Surrogate-model predictions

Diffusion of interstitial ruthenium in tetragonal ZrO$_{2}$ (doubly positive) was studied in estimated DFT-r2SCAN, where its migration barrier equals 2.68 eV.
The As$_{\mathrm{N}}$-Sc$_{\mathrm{Al}}$ associate in 2H-AlN was studied in estimated DFT-HSE06, where its pairing energy (> 0 is attractive) for As$_{\mathrm{N}}$ (q = +2) + Sc$_{\mathrm{Al}}$ (q = 0) -> (As$_{\mathrm{N}}$–Sc$_{\mathrm{Al}}$) (q = +2) equals 0.4 eV.
The B$_{\mathrm{C}}$-In$_{\mathrm{C}}$ associate in cubic diamond (C) was studied in estimated DFT-HSE06, where its pairing energy (> 0 is attractive) for B$_{\mathrm{C}}$ (q = -1) + In$_{\mathrm{C}}$ (q = +1) + h⁺ -> (B$_{\mathrm{C}}$–In$_{\mathrm{C}}$) (q = +1) equals 3.11 eV.
Within ML-estimated DFT-HSE06, the Nb$_{\mathrm{Si}}$-Zn$_{\mathrm{Si}}$ associate in beta-Si$_{3}$N$_{4}$ [P6$_{3}$/m, hexagonal] is found to have a pairing energy (> 0 is attractive) for Fermi energy at mid-gap of 1.55 eV.